Formula; Space group; Functional; Cohesive energy [eV/atom]
Sc2MnAl3Ni12Pd6; P2/m; ML-r²SCAN; 4.70